Surrogate-model predictions

With surrogate hybrid DFT (HSE06), we obtain for a defect pair of Mn at the Ga position and Fe at the Ga position in wurtzite GaN (P6₃mc, hexagonal) a binding energy Eb for neutral pair from neutral constituents (positive = bound) of 0.22 eV. With ML-hybrid DFT (HSE06), we obtain for a defect pair of Se at the O position and F at the O position in ferroelectric orthorhombic HfO₂ a binding energy Eb for (F_O–Se_O)⁺⁵ formed from F_O⁺¹ + Se_O⁺⁴ (positive = bound) of -0.44 eV. With ML-hybrid DFT (HSE06), we obtain for a defect pair of P at the Al position and Nb at the Al position in wurtzite AlN a binding energy Eb for (Nb_Al–P_Al)⁻¹ formed from Nb_Al⁰ + P_Al⁻¹ (positive = bound) of 1.51 eV.